Approximate values from a learned model for known or invented materials (not simulated directly).

crystalline CdTi on amorphous hafnium oxide, with 4.5 interfacial O atoms per nm² was studied in ML-r²SCAN (remark: a learned potential made the glass; this method failed a lab check), where its metal gate effective work function equals 3.79 eV.
Within ML-r²SCAN, Ca$_{5}$La$_{5}$Hf$_{34}$Au$_{6}$ (space group P2$_{1}$) is found to have a shear modulus G of 40.3 GPa.
Within ML-HSE06 + SOC, an In$_{0.625}$Al$_{0.0625}$Ga$_{0.3125}$P/In$_{0.625}$Al$_{0.375}$As$_{0.375}$P$_{0.625}$ heterostructure grown on Ge(110) (remark: this method failed a lab check) is found to have a band offset VBM(In$_{0.625}$Al$_{0.0625}$Ga$_{0.3125}$P) − VBM(In$_{0.625}$Al$_{0.375}$As$_{0.375}$P$_{0.625}$) of -0.13 eV.
Within ML-HSE, BiAlB2O6 (space group C2, monoclinic) is found to have an estimated band gap of 5.59 eV.
Within ML-r²SCAN, InWO3 (space group Pm-3m) is found to have an estimated band gap of 0.00 eV.
CaMg$_{2}$Pt$_{3}$O$_{9}$ (space group Cc) was studied in ML-r²SCAN, where its total (electronic + ionic) dielectric constant equals 11.7.
the tungsten disilicide (110)/ruthenium(0001) interface was studied in ML-r2SCAN+rVV10 (remark: this method failed a lab check), where its reversible work per unit area to separate the interface into two free surfaces equals 5.19 J m-2.
La$_{32}$Si$_{7}$As$_{3}$P$_{7}$Se$_{15}$ (space group P1) was studied in ML-r2SCAN+rVV10, where its shear modulus G equals 39.2 GPa.
The (110) face of Li$_{4}$EuIn (space group F-43m) was studied in ML-GGA-PBEsol, where its work function Φ equals 3.02 eV.
Within ML-r²SCAN, dilute-limit Al incorporation in face-centered tetragonal In is found to have a solution enthalpy referenced to the pure solute element of 0.55 eV.
Within ML-r²SCAN, the silicon(001)–iron tetraboride interface, with segregated H is found to have a specific interface energy γ$_{i}$ of 1.44 J m-2.
Within ML-r²SCAN, the a-SiO$_{2}$/a-HfO$_{2}$ heterostructure with a ternary oxide interlayer of 75 cation% Ta and 25 cation% Tb (remark: a learned potential made the glass; this method failed a lab check; the HfO2 is largely crystalline) is found to have a V$_{t}$ shift of -0.156 V.
Ca$_{2}$Ag$_{2}$In (space group Immm) was studied in ML-GGA-PBEsol, where its formation energy from the elements equals -0.37 eV/atom.
Within ML-r²SCAN, Y$_{4}$AuAl$_{3}$ (space group P4/mmm) is found to have an estimated band gap of 0.00 eV.
A substitutional cobalt impurity at the gallium site (Co$_{Ga}$) in ordered In$_{0.25}$Ga$_{0.75}$N (space group Cm) was studied in an ML model of the study of a defect (r2SCAN, against HSE06's band edges) (remark: further charges may be stable), where its ΔE$_{f}$ of the defect at midgap under optimal growth conditions for its formation equals 1.82 eV.
Within ML-r²SCAN, the (100) face of ZnAu$_{2}$F$_{8}$ (space group P2$_{1}$/c) (from the bulk band edges) is found to have an IP of 9.39 eV.
Within ML-r2SCAN+rVV10 with HSE06 band edges, the hafnium germanate (112)/chromium(110) interface is found to have a barrier height Φ$_{Bn}$ of 2.24 eV.
the Nb$_{2}$CS$_{2}$–single-layer tin monosulfide interface was studied in ML-r2SCAN+rVV10 with HSE06 band edges (remark: this method failed a lab check), where its barrier height Φ$_{Bn}$ equals 1.90 eV.
Ta$_{2}$Mn$_{2}$Fe$_{2}$GeSi$_{4}$ (space group Ibam) was studied in ML-r²SCAN, where its bulk modulus B equals 172 GPa.
the a-SiO$_{2}$/a-HfO$_{2}$ heterostructure with a ternary oxide interlayer of 75 cation% Rb and 25 cation% Sr was studied in ML-r²SCAN (remark: a learned potential made the glass; this method failed a lab check; the HfO2 is largely crystalline), where its V$_{t}$ shift equals -2.014 V.
LiHf3Ag4F22 (space group P-1) was studied in ML-r²SCAN, where its high-frequency relative permittivity equals 3.34.
amorphous Zr52Si40Al8 oxide was studied in ML-r2SCAN+rVV10 (remark: a learned potential made the glass), where its formation energy E$_{f}$ equals -3.32 eV/atom.
SrCa$_{3}$Mg$_{2}$S$_{6}$ (space group P2$_{1}$) was studied in ML-r²SCAN, where its formation energy from the elements equals -2.14 eV/atom.
Within ML-r²SCAN, the (012) face of Sr$_{2}$Ta$_{6}$Al$_{3}$C$_{6}$N$_{4}$ (space group Pmmm) is found to have a work function Φ of 3.17 eV.
Within ML-r²SCAN, Hf$_{2}$Zr$_{2}$NiB$_{9}$ (space group P-6m2) is found to have a bulk modulus B of 243 GPa.
Within ML-r²SCAN, BaNb2As2 (space group R3m) is found to have a formation energy from the elements of -0.79 eV/atom.
the ZrCl$_{2}$ homobilayer was studied in ML-r2SCAN+rVV10 (remark: this method failed a lab check), where its energy per unit area required to separate the layers equals 0.251 J m-2.
a-Sb$_{33}$Ge$_{9}$Se$_{51}$Te$_{7}$ was studied in ML-r2SCAN+rVV10 (remark: a learned potential made the glass), where its formation energy E$_{f}$ equals -0.16 eV/atom.
Sc4In24Fe2Pt3 (space group P4/mmm) was studied in ML-r²SCAN, where its ρ(300 K) equals 36.3 μΩ-cm.
Within ML-r²SCAN, dilute-limit As incorporation in Ru (space group P6$_{3}$/mmc) is found to have a solution enthalpy referenced to the pure solute element of 0.75 eV.
the aluminum nitride (000-1)–silver interface was studied in ML-r2SCAN with HSE06 band edges (remark: this method failed a lab check), where its barrier height Φ$_{Bn}$ equals 4.17 eV.
Within ML-r²SCAN, CaRuIrAs$_{2}$ (space group I-4m2) is found to have a free-carrier plasma frequency of 3.74 eV.